Surrogate-model predictions

Re on Si's site next to Si on N's site in β-Si3N4 was studied in ML-estimated HSE06, where its binding energy for all-neutral constituents equals 2.8 eV.
Within ML-HSE06, an interstitial Co atom paired with the Na_i defect at nearest-neighbour distance in wurtzite GaN (P63mc) is found to have a binding energy associated with Co_i(+1) + Na_i(+1) + 2 e⁻ → Co_i–Na_i(0) of -0.16 eV.